ML estimates for materials that may not exist (not simulated directly)

## osmium(0001)/O-terminated PtCoO₂(011̄1)
ML-r2SCAN+rVV10 results
remark: this method failed a lab check
ideal work of separation (W_sep): 2.83 J m⁻²

## a-HfSiO₄ with a crystalline W₃IrN₄ metal gate, with 2 interfacial O atoms per nm²
ML-r2SCAN results
remark: a learned potential made the glass
unrelaxed work of adhesion: 1.17 J m⁻²

## 56SiO₂·44MgO glass
ML-r2SCAN+rVV10 results
remark: a learned potential made the glass
formation energy per atom (E_form): -2.98 eV/atom

## PbSn₀.₅Ti₀.₅O₃/lead metastannate heterostructure, coherently strained to (001)-oriented YScO₃
an ML model of a dielectric-dependent hybrid + spin-orbit coupling results
remark: this method failed a lab check
CBM of PbSnO₃ relative to PbSn₀.₅Ti₀.₅O₃: -0.25 eV

## YScGa₂Al₂ [P3̄m1], (101̄0) surface
ML-r2SCAN results
vacuum work function: 4.06 eV

## V₃Cu [Pm3̄n], one copper and one vanadium atom with their lattice sites swapped, charge: 0
ML-r2SCAN results
antisite pair formation energy (nearby sites): 0.32 eV

## TaRu2As [Cmcm]
ML-r2SCAN results
heat of formation: -0.31 eV/atom

## Al₃In₁₂GaRh₁₆ [P2/m]
ML-r2SCAN results
bulk modulus B: 176 GPa

## amorphous As36Sb6Se28Te30
ML-HSE06 results
remark: a learned potential made the glass
estimated Eg excluding tail states: 1.63 eV

## MgRh/diamond(001) stack
ML-r2SCAN results
interfacial energy per unit area (γ_int): 3.99 J m⁻²

## Sr8Ru5PtRh9 [P1]
ML-r2SCAN+rVV10 results
bulk modulus B: 99 GPa

## Ge₁₉Si₁₁Se₇₀ glass
ML-r2SCAN+D3 results
remark: a learned potential made the glass
formation energy per atom (ΔEf): -0.23 eV/atom

## YIn2Ge5Pt3Au2 [Fmm2]
ML-r2SCAN results
orientation-averaged linear expansion coefficient α(300 K): 12.7 ppm/°C

## nickel monophosphide/4H-SiC(0001̄) stack
ML-r2SCAN with HSE06 band edges results
remark: this method failed a lab check
n-type Schottky barrier height: 1.22 eV

## Ag₂Mg₂ThZrO₄(AsO₄)₂ [C2/c], (110) surface
ML-r2SCAN results
E_vac − E_VBM: 5.67 eV

## amorphous Si31.2Y4.4Al1.1O48.8N14.6
an ML model of a learned potential results
density ρ: 2.81 g/cm^3

## CoGa5 [I4/mcm]
ML-r2SCAN results
estimated energy band gap: 0.00 eV

## Li₂CuF₅ [C2/c]
ML-r2SCAN results
heat of formation: -2.46 eV/atom

## HgCdOTe [Pca21], neutral Cd vacancy, Cd-rich
ML-r2SCAN results
E_f: 2.31 eV

## TlTiTaO6 [P42nm]
ML-HSE06 results
heat of formation: -2.34 eV/atom

## aluminum phosphide (110)/rhombohedral alumina(011̄2) junction
ML-r2SCAN+rVV10 results
remark: this method failed a lab check
separation work: 1.05 J m⁻²

## Hf₁₀B₁₇P₇₃ glass
ML-r2SCAN results
remark: a learned potential made the glass
density ρ: 4.61 g/cm^3

## glassy Ni₃₈Fe₂₄B₃₈
ML-r2SCAN results
remark: a learned potential made the glass
formation energy per atom (E_form): -0.09 eV/atom

## Ba₄CaSn₂O₉ [Cmcm]
ML-HSE06 results
clamped-ion dielectric permittivity ε(∞): 3.67